Estimated by a model fitted to DFT

{"formula": "Cu₂GeTe₃ (010) [Imm2] on a MoSe₂ (0001) [P6₃/mmc] substrate", "xc": "surrogate r²SCAN+rVV10", "remark": "this method failed a lab check: work of separation", "ideal work of separation [J m-2]": 0.28}
{"formula": "interface between Zr (0001) and Ta₂O₅ (100) (B-type pentoxide type)", "xc": "surrogate r²SCAN+rVV10", "remark": "this method failed a lab check: a work of adhesion's change between two substrates", "ideal work of separation [J m-2]": 3.08}
{"formula": "InGaN₂ (010) [Pmc2₁] [wurtzite (10-10)] on a LiBr (100) [Fm-3m] substrate", "xc": "surrogate r²SCAN+rVV10", "ideal work of separation [J m-2]": 0.75}
{"formula": "TiAl (001) [P4/mmm] on an ErSb (100) [Fm-3m] substrate", "xc": "surrogate r²SCAN+rVV10", "ideal work of separation [J m-2]": 2.59}